At the ML-r2SCAN level, a (201) slab of Cu₃PdAu₁₀ (space group Cmme, no. 67) shows a WF of 5.08 eV.

According to ML-HSE06, SbBrF₂ (space group P2₁/c, no. 14) has an electronic contribution to the dielectric constant of 3.25.

According to ML-r2SCAN+U, CoNi₁₈Ir₂O₃₀ (space group P1̄, no. 2) has a ΔH_f of -1.11 eV atom⁻¹.

According to ML-r2SCAN, MgScO(TlO₃) (space group P2₁, no. 4) has an electronic contribution to the dielectric constant of 4.76.

At the ML-r2SCAN+rVV10 level, Rb₂SnTe₂S (space group P1̄, no. 2) shows an effective hole mass of 1.99 m_0.

At the ML-r2SCAN level, a film of largely disordered CdZr on a-HfO₂, with 2 interfacial O atoms per nm² (remark: a learned potential made the glass; this method failed a lab check) shows an EWF of 3.61 eV.

At the ML-r2SCAN level, a (101̄3) slab of LuCo₃S₂ (space group P6/mmm, no. 191) shows a WF of 4.05 eV.

According to ML-r2SCAN, Ga₂SnSe₄ (space group Cccm, no. 66) has an electron band mass of 0.42 m_0.